Surrogate-model predictions

formula; symmetry; case; method; result
4H-silicon carbide; -; defect pair of interstitial carbon and a potassium interstitial defect; surrogate HSE06; binding energy (positive if they attract) (C_i(-1) + K_i(+1) → C_i–K_i(0)) 1.4 eV
MgO; Fm-3m; Cl on O's site next to P on O's site; ML-estimated HSE06; binding energy (positive if they attract) (Cl_O(+1) + P_O(+1) → Cl_O–P_O(+2)) 0.03 eV
aluminum nitride; -; defect pair of potassium at the aluminum position and tin at the aluminum position; estimated HSE06; binding energy (positive if they attract) (K_Al(-2) + Sn_Al(+1) → K_Al–Sn_Al(-1)) 1.04 eV
rhombohedral LAO; No. 167; defect pair of sulfur at the oxygen position and an aluminum vacancy; estimated HSE06; binding energy (positive if they attract) (S_O(+2) + v_Al(-3) → S_O–v_Al(-1)) 2.8 eV
bixbyite In2O3; Ia-3; Ca on In's site next to Li on In's site; surrogate HSE06; binding energy (positive if they attract) (Ca_In(-1) + Li_In(0) → Ca_In–Li_In(-1)) 0.73 eV
α-quartz silica; -; defect pair of germanium at the silicon position and a chromium interstitial defect; ML-estimated HSE06; binding energy (positive if they attract) (Ge_Si(0) + Cr_i(+1) → Ge_Si–Cr_i(+1)) 0.24 eV
cubic yttria; -; defect pair of hafnium at the yttrium position and a nickel interstitial defect; surrogate HSE06; binding energy (positive if they attract) (Hf_Y(+1) + Ni_i(+1) → Hf_Y–Ni_i(+2)) -0.15 eV
copper(I) oxide; No. 224; defect pair of hafnium at the copper position and a chlorine interstitial defect; ML-predicted HSE06; binding energy (positive if they attract) (Hf_Cu(+1) + Cl_i(-1) → Hf_Cu–Cl_i(0)) 1.07 eV